Estimates for ideal, clean interfaces

With estimated r2SCAN+rVV10, we obtain for a rhombohedral LiPb(10-11)/orthorhombic InGaN2(100) [wurtzite (11-20)] junction (remark: this method failed a lab check: work of separation) a work of separation of 1.85 J/m². With estimated r2SCAN+rVV10, we obtain for a tetragonal AgInS2(110)/tetragonal ZnSnP2(110) junction a work of separation of 1.5 J/m².